Machine-learning estimates for real and hypothetical materials (not simulated directly)

We ran ML-r2SCAN+rVV10 on amorphous As13Se69Ga18 (remark: a learned potential made the glass) and found that its Young's modulus (Y) is 19.3 GPa.

When a Li-on-In antisite (LiIn) in In2 Li1 P1 Se2 (I-4m2, no. 119) (in the growth limit that most favours this defect) is calculated with ML-r2SCAN+rVV10 with HSE06 band edges (remark: further charges may be stable), the formation energy (E$_F$ = E$_g$/2) is 1.87 eV.

We ran ML-HSE06 on P incorporated on the Sb sublattice (PSb) in As1 Ba6 N1 Sb2 (P2$_1$/c, no. 14) (remark: further charges may be stable) and found that its (0/−) charge transition level above the VBM is 1.58 eV.

We ran ML-r²SCAN on the C2 In9 Rb2 Sc1 Se12(112) surface (P-4m2, no. 115) and found that its ionization energy is 5.34 eV.

When AlCd2Cu7Si3Se13 (P21/c) is calculated with ML-r2SCAN+rVV10, the conduction-band effective mass is 0.152 m0.

We ran ML-r2SCAN+rVV10 on WO$_3$–Y$_2$O$_3$–GeO$_2$–Bi$_2$O$_3$ glass (71.7 mol% WO$_3$, 9.8 mol% Y$_2$O$_3$, 12.7 mol% GeO$_2$, 5.8 mol% Bi$_2$O$_3$) (remark: a learned potential made the glass) and found that its formation energy E$_f$ is -2.38 eV atom⁻¹.

When C incorporated on the N sublattice (CN) in In1 N1 (P6$_3$mc, no. 186) is calculated with ML-r2SCAN with HSE06 band edges (remark: further charges may be stable), the (+/0) charge transition level above the VBM is 0.28 eV.

We ran ML-r²SCAN on Ca3 Ge3 Pt1 (C2/m, no. 12) and found that its bulk modulus is 65 GPa.